{"compound": "monoclinic Ba3ZnSi2O8", "space_group": "C2/c", "method": "ML-r2SCAN", "vibrational free energy (600 K) [meV/atom]": -66}